Provenance: each value below was estimated by a machine-learned model emulating the named method, and none was calculated or measured. Some random noise has been added.

Evaluating the interfacial work of separation (both surfaces relaxed, impurity retained by the one that binds it more strongly) for the Cu(001)/C-ended WC(0001) (tungsten carbide structure) stack with O at an areal density of 7.8 nm^-2 between the layers (remark: not checked against measurements) with surrogate r2SCAN gives 2.2 J/m2.
For the relaxed work of separation (impurity left on the energetically preferred surface) of La(001) deposited over a sheet density of 7.5e14 O atoms per cm² on A-type sesquioxide-type La2O3(0001) (remark: this method failed a lab check: a work of adhesion's change between two substrates), surrogate r2SCAN+rVV10 yields 1.33 J/m2.
The surrogate r2SCAN prediction for the impurity-modified work of separation of CuZn(110) on N-ended tungsten carbide-type TaN(0001) with B at a coverage of 0.42 ML trapped beneath the film (remark: not checked against measurements) is about 0.9 J/m2.
For Pt(111) in contact with α-cristobalite-type SiO2(001) across an interface containing S at 0.75 monolayer coverage (remark: this method failed a lab check: a work of adhesion's change between two substrates), the surrogate r2SCAN+rVV10 interfacial work of separation (both surfaces relaxed, impurity retained by the one that binds it more strongly) is about 0.56 J/m².
System: orthorhombic perovskite-type LaScO3(001) coated with Mo(110), with a sheet density of 2.1e14 Ti atoms per cm² at the boundary (remark: this method failed a lab check: a work of adhesion's change between two substrates); functional: surrogate r2SCAN+rVV10; relaxed adhesion energy (work per area to split the interface, minimized over which surface keeps the impurity): 1.6 J/m2.
Surrogate r2SCAN work of adhesion (energy per area to part the interface into relaxed surfaces, leaving the impurity where the energy is lower) for the interface between RuAl(110) and aluminium diboride-type YB2(10-11) containing S impurities at 9.5e14 cm⁻² (remark: not checked against measurements): 1.7 J/m².
Method: surrogate r2SCAN; property: work of separation after relaxation; structure: the Mo(110)/rock salt-type TaN(001) junction incorporating 10.4 atoms of Cr per square nanometre (remark: not checked against measurements); value: 3.8 J/m2.
The surrogate r2SCAN+rVV10 functional places the interfacial work of separation (both surfaces relaxed, impurity retained by the one that binds it more strongly) for TiN(001)/NaCl(001) (rock salt structure) with a sheet density of 3.9e14 Cl atoms per cm² between film and substrate (remark: this method failed a lab check: a work of adhesion's change between two substrates) at about 0.6 J/m2.
The surrogate r2SCAN+rVV10 work of adhesion (energy per area to part the interface into relaxed surfaces, leaving the impurity where the energy is lower) for TiAl(101)/orthorhombic perovskite-type CaZrO3(001) with O at 0.43 monolayer coverage between film and substrate (remark: this method failed a lab check: a work of adhesion's change between two substrates) is 1.5 J/m².
Within surrogate r2SCAN+rVV10, the relaxed interfacial work of separation for the Sb(0001)/Sr-ended SrMoO3(001) (cubic perovskite structure) boundary decorated with B at a coverage of 1.71 ML (remark: this method has passed no lab check, and failed one on pairs that react) comes to about 0.8 J/m2.
The surrogate r2SCAN+rVV10 functional places the relaxed separation energy per unit area for baddeleyite-type ZrO2(-111) covered first with an amount of Al equivalent to 0.89 ML and then with Ag(111) (remark: this method failed a lab check: a work of adhesion's change between two substrates) at 1.19 J/m2.
Checked the surrogate r2SCAN relaxed separation work (lower of the values for leaving the impurity on the film or on the substrate) for TiN(001) on YF3(010) (β-YF3 structure) with H at 0.46 monolayer coverage where the two meet (remark: not checked against measurements) and got 0.38 J/m².
[surrogate r2SCAN+rVV10] The relaxed work of separation for the Ta(110)/δ-MoN-type MoN(10-10) interface with a sheet density of 4.7e14 N atoms per cm² (remark: this method has passed no lab check, and failed one on pairs that react) is about 2.2 J/m².
Surrogate r2SCAN+rVV10 puts the relaxed interfacial work of separation for a layer of Nb(110) on a substrate of HfSiO4(101) (zircon structure) with 1.1e15 atoms/cm² of H sandwiched between them (remark: this method failed a lab check: a work of adhesion's change between two substrates) at about 1.0 J/m².
The value we adopt for the surrogate r2SCAN+rVV10 relaxed work of separation (impurity left on the energetically preferred surface) of Mo(110) on Nb2O5(111) (B-type pentoxide structure) with 9.9 atoms of P per square nanometre where the two meet (remark: this method failed a lab check: a work of adhesion's change between two substrates) is about 0.48 J/m².
We report the surrogate r2SCAN+rVV10 interfacial work of separation (both surfaces relaxed, impurity retained by the one that binds it more strongly) for an interface holding a sheet density of 5.8e14 N atoms per cm² between Rh(111) and α-silicon nitride-type Si3N4(0001) (remark: this method failed its lab check) as about 2.69 J/m2.
